Estimates, from a fitted model

For each compound: ML-estimated elastic stiffness constant C11 [GPa]; ML-estimated formation enthalpy [eV/atom]; ML-estimated modulus of rigidity [GPa]; ML-estimated θ_D [K]; ML-estimated volume per atom V₀ [Å³ per atom]
Au0.97Ru0.03 (Fm-3m), 194 0.07 28.0 162 16.94
Ce2Ti, 48.1 -0.06 18.0 171 27.3
Mg0.97Mn0.03O2H2, 158 -1.9 36.7 572 8.18
Zn0.74In0.0018Fe0.1782Mg0.08Al2O4, 289 -3.1 103 748 9.57
NaBiTiO4, 116 -2.3 39.7 354 13.41
Cs2AgBiF6 (Fm-3m), 73 -2.4 15.2 200 20.3
Ho2Ti2S7 (Fd-3m), 136 -1.8 41.2 327 20.0
HoRh2B2C, 295 -0.62 62 352 12.09
Nb3.1Si0.9 (Pm-3n), 287 -0.35 86 335 16.92
Ba2.76Sr0.24MnSb2O9, 184 -2.5 56 369 14.47
CoPb, 165 0.14 52 249 18.46
SrLiF3, 132 -3.8 47.1 470 11.68
Bi4La3O14, 196 -2.0 49.1 332 14.95
RbCsCl2, 36.9 -2.3 8.5 165 35.8
Eu2SiF2, 108 -2.7 31.6 268 20.3
Co3Ge (Pm-3n), 290 -0.13 68 393 11.40
HfGaPt3Rh3, 355 -0.72 108 317 14.92
Al0.16Ga0.64Co6.32W0.88, 273 -0.07 93 431 11.60
F3HgNa, 99 -2.1 16.1 227 14.33
Sn0.7Te0.3, 64 -0.18 16.3 165 30.6
Ba3MgHfO6, 172 -3.3 57 345 15.87
PbMg0.7Nb0.3O3, 174 -2.0 58 358 12.94
Dy3Ga, 84 -0.41 27.0 194 26.7
Fe2.925Sr0.0567Ca0.0243Mg0.069Al1.9Si3O12, 303 -2.8 94 713 9.61